Machine-learning estimates for possibly hypothetical materials (not simulated directly).

When interstitial Se in BaCa2Se3 in P-3m1 (in the growth that favours it most) is calculated with ML-r²SCAN+rVV10 with HSE06 band edges (remark: further charges may be stable), the defect formation energy at mid-gap is 1.5 eV.
When strontium disulfate in P-1, No. 2 is calculated with ML-r²SCAN (remark: without LO-TO splitting), the maximum zone-center phonon frequency (no LO-TO splitting) is 1343 cm^-1.
We ran ML-r²SCAN on the (33-1) surface plane of Be2Ga2SiAs6 in Cc, No. 9 (from the bulk band edges) and found that its ionisation energy is 5.2 eV.
We ran ML-r²SCAN+U and HSE06 on YPdTeO6 in C2/c, No. 15 and found that its εs is 12.